Surrogate-model predictions for materials that may not exist (not first-principles results)

We ran ML-HSE06 hybrid DFT on SrGeOxNy glass (Sr:Ge = 53:47, O:N = 83:17) (remark: a learned potential made the glass) and found that its estimated band gap Eg including band-tail states is 3.7 eV. When amorphous Sc63Si37 oxynitride with 7% N is calculated with ML-r2SCAN meta-GGA (remark: a learned potential made the glass), the estimated band gap Eg including band-tail states is 3.7 eV. When Si0.15As0.03Sb0.14Se0.68 glass is calculated with ML-HSE06 hybrid DFT (remark: a learned potential made the glass), the estimated energy gap excluding band tails is 2.3 eV. We ran ML-HSE06 hybrid DFT on amorphous Mg67Y22La11 oxide (remark: a learned potential made the glass) and found that its estimated band gap Eg including band-tail states is 4.6 eV. We ran ML-HSE06 hybrid DFT on Al0.19Ge0.48Te0.09Se0.24 glass (remark: a learned potential made the glass) and found that its estimated energy gap excluding band tails is 1.9 eV. We ran ML-r2SCAN+D3 on Al0.16As0.16Se0.46S0.22 glass (remark: a learned potential made the glass) and found that its estimated energy gap excluding band tails is 1.8 eV. We ran ML-r2SCAN meta-GGA on amorphous As78Al14Y8 oxide (remark: a learned potential made the glass) and found that its estimated band gap Eg including band-tail states is 3.5 eV. We ran ML-r2SCAN meta-GGA on Mg0.46Si0.3Y0.24O1.42 glass (remark: a learned potential made the glass) and found that its estimated band gap Eg including band-tail states is 4.3 eV. We ran ML-r2SCAN meta-GGA on SiMgOxNy glass (Si:Mg = 98:2, O:N = 85:15) (remark: a learned potential made the glass) and found that its estimated band gap Eg including band-tail states is 4.1 eV. We ran ML-r2SCAN meta-GGA on SiTiYScOxNy glass (Si:Ti:Y:Sc = 46:28:14:12, O:N = 94:6) (remark: a learned potential made the glass) and found that its estimated band gap Eg including band-tail states is 2.9 eV. We ran ML-r2SCAN+D3 on Ga0.28Ge0.09Sb0.19S0.44 glass (remark: a learned potential made the glass) and found that its estimated energy gap excluding band tails is 1.6 eV. We ran ML-r2SCAN meta-GGA on silicon lanthanum oxide glass (La/(Si+La) = 0.17) (remark: a learned potential made the glass) and found that its estimated band gap Eg including band-tail states is 4.6 eV.